# Neural-network predictions for real and hypothetical materials (not simulated directly)

La7Si9Ni2Sn2 [P2/m] by ML-r²SCAN => C12 49 GPa
Fe3Mn5Hf10Te2 [I4mm] by ML-r²SCAN => C12 57 GPa
SbTe3PdAu [Cmmm] by ML-r2SCAN+rVV10 => C12 42 GPa
In4PdMg [P-1] by ML-r2SCAN+rVV10 => C12 45 GPa
Pd4Mo [I4/m] by ML-r²SCAN => C12 181 GPa
Ir2Pa [Fd-3m] by ML-r²SCAN => C12 187 GPa
HfTa4Nb3 [P4/mmm] by ML-r²SCAN => C12 144 GPa
NiSrAs [Pnma] by ML-r²SCAN => C12 34 GPa
PdSrP [P63/mmc] by ML-r²SCAN => C12 84 GPa
SrIn2Ge2As2 [R-3m] by ML-r2SCAN+rVV10 => C12 31 GPa
Mo2ZrScC3 [Cm] by ML-r²SCAN => C12 118 GPa
Zn2Ca2La [Cmmm] by ML-r²SCAN => C12 23 GPa
AuAg2Cr7O12 [P-62m] by ML-r2SCAN+U => C12 106 GPa
TcHo3O7 [C2221] by ML-r²SCAN => C12 103 GPa
GaCoCuTa [F-43m] by ML-r²SCAN => C12 180 GPa
ZnCuTa4 [P4/mmm] by ML-r²SCAN => C12 156 GPa
ZnCuSi2O6 [C2/c] by ML-r²SCAN => C12 65 GPa
Pd5Ni5Zr3Ca2 [P-31m] by ML-r²SCAN => C12 105 GPa
SrScNi2Sn4Rh2 [P2/c] by ML-r²SCAN => C12 64 GPa
ZnSrOSe [Pnma] by ML-r²SCAN => C12 39 GPa
CaY2Co [C2/m] by ML-r²SCAN => C12 21 GPa
Sn2O7S [Pmn21] by ML-r2SCAN+rVV10 => C12 54 GPa
La2GaAl2Ge [P-6m2] by ML-r²SCAN => C12 40 GPa
ZnSi2Bi2 [P1] by ML-r2SCAN+rVV10 => C12 29 GPa
Zn4Mg6LaSr2 [I4/mmm] by ML-r²SCAN => C12 23 GPa
In3ScGd5 [P-62m] by ML-r²SCAN => C12 39 GPa
MnInO5As [C2/m] by ML-r2SCAN+U => C12 79 GPa
Au4Pt4RbKO6 [P4mm] by ML-r²SCAN => C12 80 GPa
OsTm3 [Pnma] by ML-r²SCAN => C12 53 GPa
AlAuSr [P63/mmc] by ML-r²SCAN => C12 56 GPa
MgCo4Ge [Cmmm] by ML-r²SCAN => C12 87 GPa
Pt3Fe7Ga6Dy10 [Cm] by ML-r²SCAN => C12 67 GPa